Estimates, from a fitted model

Columns: ML-estimated ΔH_f [eV/at.]; ML-estimated thermal conductivity [W/(m K)]; ML-estimated linear thermal expansion coefficient [10⁻⁶/K]
Ba3Bi2F12: -3.33, 0.91, 19.9
CoCl3: -0.87, 1.89, 24.2
La2B: -0.22, 10.2, 8.2
PbSe4O12: -0.78, 1.34, 18.9
Y5Sb3Se3: -1.64, 1.98, 10.7
Al2Cu3I4O16: -1.15, 1.86, 13.7
NaScGeO4: -2.75, 4.03, 9.9
Ta5Al3: -0.27, 15.3, 7.9
CrGaO3: -2.31, 6.8, 7.7
LiH2B: -0.27, 7.2, 23.4
GdAlH6: -0.33, 4.22, 11.9
AgO2: 0.08, 13.6, 12.6
KIO2Br2 (space group Pca21): -0.90, 0.54, 41.7
Mg2MnO4: -2.63, 6.3, 8.8
Be6FeAs4P: -0.33, 9.0, 9.7
PrTeF: -2.87, 2.28, 14.0